# ML estimates for possibly hypothetical materials (not first-principles results)

According to ML-r2SCAN+rVV10, the HfSi (110)/TaP (001) interface (remark: this method failed a lab check) has an ideal work of separation (W_sep) of 4.0 J/m^2.
According to ML-r2SCAN+rVV10, the TaTe4 (100)/Pm (0001) interface (remark: this method failed a lab check) has an ideal work of separation (W_sep) of 2.3 J/m^2.